At 300 K, InSr3S has an ML-estimated highest phonon frequency of 176 cm⁻¹.

At 300 K, NiPr3Cl3 (space group Pnma, orthorhombic) has an ML-estimated highest phonon frequency of 272 cm⁻¹.

At 300 K, LiBr0.83Cl0.17 has an ML-estimated highest phonon frequency of 214 cm⁻¹.

At 300 K, NiGd2SrO5 has an ML-estimated highest phonon frequency of 737 cm⁻¹.